Machine-learning estimates, not calculations

* θ-Al2O3, Nb_Al-Se_O complex: ML-predicted HSE06 binding energy (positive if they attract) (Nb_Al(+2) + Se_O(+2) → Nb_Al–Se_O(+4)) -1.31 eV
* ZB GaAs, O on As's site next to O on As's site: surrogate HSE06 binding energy associated with O_As(+1) + O_As(+1) → O_As–O_As(+2) 0.16 eV
* hexagonal La2O3, hafnium substituting for lanthanum next to rhenium at a lanthanum site: surrogate HSE06 binding energy in the neutral charge state 0.92 eV
* ferroelectric orthorhombic HfO2, nearest-neighbor pair of a Na atom at an interstitial site and a Ti atom occupying a Hf site: ML-estimated HSE06 fixed-charge binding energy for Ti_Hf(-1) + Na_i(+1) → Ti_Hf–Na_i(0) 0.64 eV